# Approximate values from a learned model for real and hypothetical materials

Calculations on Hf2Ca2OF12 (P-3) with ML-hybrid DFT (HSE06) yield a predicted electronic band gap of 6.04 eV.
With ML-GW (G0W0@r2SCAN), we obtain for CdTiN2 (R-3m) a predicted electronic band gap of 1.33 eV.
Calculations on ZnK2Na2Sb2 (R-3m) with ML-hybrid DFT (HSE06) yield a predicted electronic band gap of 1.41 eV.
With ML-hybrid DFT (HSE06), we obtain for C11H20Cl2GeN2 (Cc) a predicted electronic band gap of 4.49 eV.
Calculations on H16C17N2O3 (P1) with ML-DD-r2SCANH yield a predicted electronic band gap of 5.00 eV.
With ML-hybrid DFT (HSE06), we obtain for AlCuFeSi (F-43m) a predicted electronic band gap of 0.00 eV.
With ML-hybrid DFT (HSE06), we obtain for Nb21CrO17 (P4/mmm) a predicted electronic band gap of 0.00 eV.
With ML-hybrid DFT (HSE06), we obtain for K2SiTe3S12 (R-3m) a predicted electronic band gap of 1.24 eV.
Calculations on Ga2PtCoO6 (P-1) with ML-hybrid DFT (HSE06) yield a predicted electronic band gap of 2.76 eV.
Calculations on SnPd2Te2 (R-3m) with ML-hybrid DFT (HSE06) yield a predicted electronic band gap of 0.00 eV.
Calculations on MnZn2PdF8 (I-4) with ML-hybrid DFT (HSE06) yield a predicted electronic band gap of 3.04 eV.
With ML-hybrid DFT (HSE06), we obtain for AlPdAu2 (Fmmm) a predicted electronic band gap of 0.00 eV.
With ML-hybrid DFT (HSE06), we obtain for CaBeSn2As4 (I-4) a predicted electronic band gap of 1.02 eV.
Calculations on RbBC4N4 (I41/a) with ML-hybrid DFT (HSE06) yield a predicted electronic band gap of 8.28 eV.
Calculations on Sr4SiSe2 (I-42d) with ML-hybrid DFT (HSE06) yield a predicted electronic band gap of 1.40 eV.
Calculations on TmYAsI3 (P3) with ML-hybrid DFT (HSE06) (remark: 4f levels left out) yield a predicted electronic band gap of 1.60 eV.